monoclinic ZnSnSbP [Cc] by ML-HSE06 -> estimated energy gap 0.93 eV
C9H9NO5S [P-1] by ML-r2SCAN+rVV10 -> B_0 15.2 GPa
amorphous Hf44Zr38La18 oxide by ML-r²SCAN (remark: a learned potential made the glass) -> static dielectric constant ε_0 22.1
Cu3Ga on amorphous SiO2 by ML-r²SCAN (remark: a learned potential made the glass) -> work of separation W_sep without relaxation 0.21 J/m2
Si₂₈.₅Ca₇.₄Al₇.₄O₁₉.₃N₃₇.₅ glass by ML-r2SCAN+rVV10 (remark: a learned potential made the glass) -> gravimetric density 2.94 g/cm^3
orthorhombic Rb₂ZnGeS₄ [Imma] by ML-HSE06 -> estimated energy gap 3.57 eV
hexagonal Re₄Os₂CN [P-6m2] by ML-r²SCAN -> formation enthalpy -0.06 eV per atom
triclinic C₁₂H₁₆NiS₈ [P1] by ML-r2SCAN+rVV10 -> hole mass 2.60 mₑ
monolayer SnS on Re(0001) by ML-r2SCAN+rVV10 -> ideal work of separation (unrelaxed) 2.66 J/m2
amorphous Mg68S32 oxide by ML-r²SCAN (remark: a learned potential made the glass) -> estimated E_gap (incl. tail states) 4.11 eV
trigonal CuGa₃O₆ [P-31m] by ML-r2SCAN+rVV10 -> direction-averaged phonon thermal conductivity of the isotopically pure crystal at 300 K from the Boltzmann transport equation with r2SCAN 15.6 W/mK
Ca7Mg7Sc2Fe7S7O38 [P-1], at 300 K by ML-r2SCAN+U -> phonon thermal conductivity of the isotopically pure crystal 2.78 W/mK
monoclinic La₃In₂Ga₄ [C2/m], (021)-oriented surface by ML-RPBE -> RPBE adsorption energy of S -2.15 eV
orthorhombic Ca₂AuGa₅ [Cmcm] by ML-r²SCAN -> B_0 64 GPa
PbHfO4 [P2/c], O on Hf's site by ML-DD-RSH-CAM (remark: further charges may be stable) -> (0/1+) charge transition level above the VBM 2.07 eV
Sr3YTa3O12 [R3] by ML-r²SCAN (remark: without LO-TO splitting) -> highest phonon wavenumber at q = 0 (without LO–TO splitting) 874 cm-1
aluminum silicon boron oxide glass (Al₀.₆₉Si₀.₁₇B₀.₁₄O₁.₅₈₅) by ML-r2SCAN+rVV10 (remark: a learned potential made the glass) -> Young's modulus E 120 GPa
amorphous Fe80B12Ta8 by ML-r²SCAN (remark: a learned potential made the glass) -> formation energy per atom 0.08 eV per atom
rhombohedral LiZrN₂ [R-3m] by ML-r²SCAN -> intrinsic resistivity at 300 K 56 micro-ohm cm
orthorhombic Nb₂PSe₁₀ [P2₁2₁2], (120)-oriented surface, from the bulk band edges by ML-r2SCAN+rVV10 -> IP 5.34 eV
tetragonal Zr₂RuO₆ [P-42₁m] by ML-r2SCAN+U -> rigidity modulus 89 GPa
Gd2Ge2O7 [C2/m] by ML-r²SCAN -> rigidity modulus 44.2 GPa
Hf3Ge2 on Ga2AsSb(001) by ML-r2SCAN with HSE06 band edges (remark: this method failed a lab check) -> electron barrier height 0.14 eV
La-Al-Hf-O glass (cation ratio La:Al:Hf = 76:12:12) by ML-r²SCAN (remark: a learned potential made the glass) -> static dielectric constant ε_0 24.0